Properties predicted by machine learning for possibly hypothetical materials (not first-principles results):

We ran ML-r²SCAN+rVV10 on MgHgSb4 [F222] and found that its predicted least direct gap is 0.6 eV.
When C5H11KO8S [P21] is calculated with ML-HSE06, the predicted least direct gap is 7.3 eV.
When PbVF4 [Cmmm] is calculated with ML-r²SCAN+U, the predicted least direct gap is 1.5 eV.
When Pb3CuSi5O14 [C2, no. 5] is calculated with ML-r2SCAN, the predicted least direct gap is 1.9 eV.
When ordered InSe0.75S0.25 [Pmn21, no. 31] is calculated with ML-HSE06, the predicted least direct gap is 1.6 eV.
We ran ML-r²SCAN+rVV10 on ScAs3Te6 [Amm2] and found that its predicted least direct gap is 0.6 eV.
When Ag2CeW3O12 [R-3m, no. 166] is calculated with ML-HSE06, the predicted least direct gap is 2.7 eV.
When Na16In4SiTe12 [I23] is calculated with ML-r2SCAN, the predicted least direct gap is 1.5 eV.
We ran ML-HSE06 on MoI2Cl2 [Cmmm, no. 65] and found that its predicted least direct gap is 0.8 eV.
We ran ML-r²SCAN+rVV10 on TlHfSe2F [P21/m] and found that its predicted least direct gap is 1.4 eV.
We ran ML-r²SCAN+rVV10 on Ca2Th5N6Br2F4 [R-3m, no. 166] and found that its predicted least direct gap is 2.2 eV.
When K2ZnGe2O6 [Cc] is calculated with ML-HSE06, the predicted least direct gap is 4.8 eV.
We ran ML-r²SCAN+rVV10 on YAg5Hg2Se2Cl8 [C2/c, no. 15] and found that its predicted least direct gap is 1.9 eV.
When HfGe2Se7 [Cmce, no. 64] is calculated with ML-HSE06, the predicted least direct gap is 1.4 eV.
When Nd3CoInSe7 [P63] is calculated with ML-r2SCAN (remark: 4f levels left out), the predicted least direct gap is 0.8 eV.
When Cs2TeBr4Cl2 [I4/mmm, no. 139] is calculated with ML-r²SCAN+rVV10, the predicted least direct gap is 2.5 eV.
We ran ML-HSE06 on CaU2AsAu3O9 [P21/m, no. 11] and found that its predicted least direct gap is 2.3 eV.
We ran ML-r2SCAN on Na3BaTcN3 [R-3, no. 148] and found that its predicted least direct gap is 0.6 eV.
When C15H7F3P2OS [P-1, no. 2] is calculated with ML-HSE06, the predicted least direct gap is 3.8 eV.
When thallium hexafluoroantimonate (TlSbF6) [R-3, no. 148] is calculated with ML-HSE06, the predicted least direct gap is 5.9 eV.
When K2ZrI2Br4 [C2/m, no. 12] is calculated with ML-HSE06, the predicted least direct gap is 3.3 eV.
When Tl2AgPaSe4 [Pm-3n, no. 223] is calculated with ML-r²SCAN+rVV10, the predicted least direct gap is 1.1 eV.
When Rb2Ba14Y2CdF42 [C2/m, no. 12] is calculated with ML-r2SCAN, the predicted least direct gap is 1.3 eV.
When C6H2N6O2 [P21/c] is calculated with ML-r²SCAN+rVV10, the predicted least direct gap is 2.9 eV.
We ran ML-r²SCAN+U on Li4Mn3O8 [R32] and found that its predicted least direct gap is 2.5 eV.
We ran ML-r²SCAN+rVV10 on Ba2AgO2Br [R-3m, no. 166] and found that its predicted least direct gap is 3.1 eV.
When K4La5Y5Tl6S20 [P2/m, no. 10] is calculated with ML-HSE06, the predicted least direct gap is 2.3 eV.
When Ba2Zn2CuS2F17 [Imma, no. 74] is calculated with ML-r²SCAN0, the predicted least direct gap is 5.5 eV.
We ran ML-HSE06 on SnHfS3 [Pmmm, no. 47] and found that its predicted least direct gap is 1.5 eV.
We ran ML-r2SCAN on RbLaSiO4 [P21/m, no. 11] and found that its predicted least direct gap is 5.3 eV.
When CsTl3Sn4Br12 [Im-3, no. 204] is calculated with ML-r²SCAN+rVV10, the predicted least direct gap is 1.4 eV.
When neodymium magnesium titanate (Nd2MgTiO6) [P21/c, no. 14] is calculated with ML-HSE06 (remark: 4f levels left out), the predicted least direct gap is 5.1 eV.